compound  symmetry  method  density-of-states mass of conduction electrons [m_0]
Pb2MgF6  C2/m  ML-r2SCAN+rVV10  1.0